compound  space group  functional  B_0 [GPa]
Sm2Pt2In  P4/mbm  ML-r²SCAN  101
MnV2ZnCo2Si5  P-6m2  ML-r²SCAN  177
Ta8Nb2Zr  C2/m  ML-r²SCAN  180
Zr9Ti9C6N16  C2/m  ML-r²SCAN  239
Mg14GeTe16  I-42m  ML-r2SCAN+rVV10  35.0
GaCo20Bi6B5  P2/m  ML-r²SCAN  110
Ac2HPO2  Imm2  ML-r2SCAN+D4  74
Ta6C3N  R-3  ML-r²SCAN  294
SrMg3Zn2  C2/m  ML-r²SCAN  36.8
chromium diphosphide  P1  ML-r²SCAN  139
ordered Pd3Sb0.0625P0.9375  Cm  ML-r²SCAN  163
Sm3Rh2  R-3  ML-r²SCAN  73